Estimates for ideal, clean interfaces

NdNbO4 (010) [C2/c] on a NaInSe2 (01-12) [R-3m] substrate / ML-estimated r2SCAN+rVV10 / interfacial work of separation 0.49 J/m²